Provenance: each value below was estimated by a machine-learned model emulating the named method, and none was calculated or measured. Some random noise has been added.

According to ML-estimated HSE06, the defect-defect binding energy for the nearest-neighbour pair of a single F interstitial and Bi occupying one O site in HfZrO4 (remark: all defects neutral) equals about 1.7 eV.
Estimated neutral-state binding energy for As substituting for O next to Pd at a site normally held by Zr in ZrSiO4 (ML-estimated HSE06): 3.4 eV.
For the nearest-neighbour configuration of Al occupying one Ge site and interstitial Ni in germanium (remark: all defects neutral), the pair binding energy expected from ML-estimated HSE06 is 0.71 eV.
Note that the ML-estimated r2SCAN segregation energy (best interface site versus semiconductor bulk, negative values favour pile-up) for substitutional Al on the Si site at the interface between CrGe and Si(111) (remark: an idealized interface) is -1.81 eV.
Modelling the Pt interstitial added to the dopant-decorated vacancy Ga2V in Ge (remark: all defects neutral) with ML-estimated HSE06, one finds that the binding energy of the added interstitial is about 4.1 eV.
At the ML-estimated HSE06 level, the interstitial detachment energy (cost of moving the added interstitial far from the cluster, all species neutral) for silicon containing Pd at an interstitial site attached to the vacancy-centred Bi2V cluster is 2.41 eV.
Here the segregation energy (dopant energy at the best interface site minus that inside the semiconductor) for a single N interstitial in the interfacial region of Pd2Ge/SiGe(001) (remark: an idealized interface) is given by ML-estimated r2SCAN as -2.2 eV.
For a system consisting of the Ta(110)/scheelite-type LiYF4(101) interface with 13.1 atoms of H per square nanometre (remark: not checked against measurements), the ML-estimated r2SCAN interfacial work of separation (both surfaces relaxed, impurity retained by the one that binds it more strongly) is about 0.2 J/m2.
For the binding energy (neutral pair relative to its separate neutral parts, positive if bound) of substitutional Cl on the O site paired with Cl at a site normally held by O at nearest-neighbour distance in Cu2O, ML-estimated HSE06 yields about 1.2 eV.
